## Pd3B deposited on H-terminated diamond(110)
ML-r²SCAN with HSE06 band edges results
remark: this method failed a lab check
Schottky barrier to the conduction band: 4.87 eV

## Ni2In3 deposited on 3C-SiC(001)
ML-r²SCAN with HSE06 band edges results
remark: this method failed a lab check
Schottky barrier to the conduction band: 0.68 eV

## NiSi2 deposited on N-terminated diamond(001)
ML-r²SCAN with HSE06 band edges results
remark: this method failed a lab check
Schottky barrier to the conduction band: 3.22 eV

## LaIr2 deposited on AlN(10-10)
ML-r²SCAN with HSE06 band edges results
remark: this method failed a lab check
Schottky barrier to the conduction band: 3.21 eV

## Ti3SiC2 deposited on diamond(110)
ML-r²SCAN with HSE06 band edges results
remark: this method failed a lab check
Schottky barrier to the conduction band: 4.55 eV

## IrO2 deposited on c-BN(001)
ML-r²SCAN with HSE06 band edges results
remark: this method failed a lab check
Schottky barrier to the conduction band: 4.35 eV

## IrSn deposited on F-terminated diamond(111)
ML-r²SCAN with HSE06 band edges results
remark: this method failed a lab check
Schottky barrier to the conduction band: 0.99 eV

## CaAg deposited on AlAs(001)
ML-r²SCAN with HSE06 band edges results
remark: this method failed a lab check
Schottky barrier to the conduction band: 0.44 eV